Properties predicted by machine learning for possibly hypothetical materials (not simulated directly)

Se on Hg's site in Mg2Zn4Hg3Se9 in Pbcn was studied in ML-DD-RSH-CAM (remark: further charges may be stable), where its (+/0) CTL above the VBM equals 0.70 eV.
The point defect Pd(Cd) in Cd2OSe in I-42d, no. 122 was studied in ML-r2SCAN with HSE06 band edges (remark: further charges may be stable), where its (+/0) CTL above the VBM equals 0.57 eV.
The point defect Vac(O) in cobalt cadmium oxide Co3CdO4 in Pmmm, no. 47 was studied in ML-r2SCAN with HSE06 band edges (remark: further charges may be stable), where its (+/0) CTL above the VBM equals 1.20 eV.
Within ML-HSE06, the point defect As(i) in Al2AsP in P-4m2, no. 115 (remark: further charges may be stable) is found to have a (+/0) CTL above the VBM of 1.15 eV.